According to ML-r²SCAN, SrAlGeN3 (space group P21, #4) has a θD (from mean phonon frequency) of 795 K.

According to ML-r²SCAN+rVV10, SnTeS2 (space group P21/m, #11) has a θD (from mean phonon frequency) of 284 K.

According to ML-r²SCAN, Ca6InSi2 (space group Immm) has a θD (from mean phonon frequency) of 295 K.

According to ML-r²SCAN, Sr2CaWN4 (space group Fddd, #70) has a θD (from mean phonon frequency) of 603 K.

According to ML-r²SCAN, MgBe2Te3 (space group Cc, #9) has a θD (from mean phonon frequency) of 444 K.

According to ML-r²SCAN+U, CoGa2TiO6 (space group Ibca, #73) has a θD (from mean phonon frequency) of 718 K.

According to ML-r²SCAN, Gd6MoO12 (space group R-3) has a θD (from mean phonon frequency) of 591 K.

At the ML-r²SCAN+U level, Ba3Rh2VO9 (space group P-3m1) shows a θD (from mean phonon frequency) of 566 K.

According to ML-r²SCAN, RaRu(AsO4)2 (space group P-3) has a θD (from mean phonon frequency) of 718 K.

At the ML-r²SCAN level, KHTeOF4 (space group P21, #4) shows a θD (from mean phonon frequency) of 830 K.

According to ML-r²SCAN, Y5Pd4 (space group P21/c, #14) has a θD (from mean phonon frequency) of 211 K.

At the ML-r²SCAN+rVV10 level, Ba2IrBiSb (space group Cmc21, #36) shows a θD (from mean phonon frequency) of 164 K.

According to ML-r²SCAN, RbSr4(BO3)3 (space group Ama2, #40) has a θD (from mean phonon frequency) of 831 K.

At the ML-r²SCAN level, Li2Hf2Sn2WO11 (space group P1, #1) shows a θD (from mean phonon frequency) of 681 K.

At the ML-r²SCAN level, CaPd3O6 (space group P3) shows a θD (from mean phonon frequency) of 704 K.

At the ML-r²SCAN level, Ag2Ga2Se3S (space group C2, #5) shows a θD (from mean phonon frequency) of 293 K.

According to ML-r²SCAN, AuGaTe3 (space group P-1, #2) has a θD (from mean phonon frequency) of 210 K.

At the ML-r²SCAN level, CaTaO4 (space group P-1) shows a θD (from mean phonon frequency) of 703 K.

At the ML-r²SCAN level, Y9Sc3Bi4S24 (space group R-3c, #167) shows a θD (from mean phonon frequency) of 359 K.

At the ML-r²SCAN+U level, LiYMo3O8 (space group P21, #4) shows a θD (from mean phonon frequency) of 722 K.

According to ML-r²SCAN, Cs14Li3Tl14Ir7O30 (space group C2/m) has a θD (from mean phonon frequency) of 422 K.

According to ML-r²SCAN+rVV10, PbTeO3 (space group Pna21, #33) has a θD (from mean phonon frequency) of 528 K.

According to ML-r²SCAN, Ti3NiNb2N (space group Fd-3m, #227) has a θD (from mean phonon frequency) of 473 K.

According to ML-r²SCAN, RePt2 (space group Immm, #71) has a θD (from mean phonon frequency) of 259 K.

At the ML-r²SCAN level, AlCuIn (space group P-62m, #189) shows a θD (from mean phonon frequency) of 297 K.

At the ML-r²SCAN level, Hf5Ru3 (space group P4/mmm, #123) shows a θD (from mean phonon frequency) of 270 K.

According to ML-r²SCAN+U+rVV10, Rb6Mn2CdCl12 (space group I4/mmm, #139) has a θD (from mean phonon frequency) of 225 K.

According to ML-r²SCAN, MnAg4SnGe2S8 (space group P-1) has a θD (from mean phonon frequency) of 344 K.

According to ML-r²SCAN, Ca2PtF6 (space group Cmce) has a θD (from mean phonon frequency) of 503 K.

At the ML-r²SCAN level, Ca2TeO5 (space group C2) shows a θD (from mean phonon frequency) of 694 K.

According to ML-r²SCAN, NaBH4 (space group P42/nmc, #137) has a θD (from mean phonon frequency) of 1921 K.

According to ML-r²SCAN+rVV10, InOI (space group Pmmn, #59) has a θD (from mean phonon frequency) of 407 K.